Estimates, from a fitted model

Each compound, then its ML-estimated band-gap energy [eV]
K2FeSiSe4, 1.77
AuYSrTe3, 1.28
VCd1.94Co0.06N3, 1.66
SrZnSeO, 3.07
Ga1.97Sn0.03O3, 4.96
ZrTe0.1Se1.9, 0.90
CdH4S1.5Se0.5O5 (P2_1/c, no. 14), 4.67
CsGdMnZnSe5, 1.75
Na2CdSn2Te6, 1.14
Al2AsN3, 3.83
CaZn0.8Cu0.2SO, 3.00
Sr2CdN2, 1.31
Cu1.872Tl0.078Zn1.1Sn0.96Se4, 1.05
ordered Si0.5Ge0.5AgSe2 (Ama2, no. 40), 1.67
Rb0.95Cs0.05AuBr3, 1.48
Sr4Ga0.25Al0.75AgSe6, 2.50
GaTi2Y2C2S8, 1.18
Cl6NaRb2Y, 6.77
Cd6La3P7, 0.83
Ga2AlSb3, 1.06
MgSrSiS4, 4.10
InLi(TeO4)2, 3.48
La3Al0.6In0.4Ge0.5S7, 2.67
RbSe2Y, 3.23